Surrogate-model predictions

zinc blende SZn (F-43m), Ti-Na pair (Ti_Zn–Na_i)
functional: ML-estimated HSE06 hybrid DFT
E_bind (Ti_Zn (q = +2) + Na_i (q = +1) -> (Ti_Zn-Na_i) (q = +3), isolated defects minus complex): -0.87 eV

h-BN, La-Mg pair (La_B–Mg_B)
functional: ML-estimated HSE06 hybrid DFT
E_bind (neutral pair from neutral constituents, isolated defects minus complex): 1.58 eV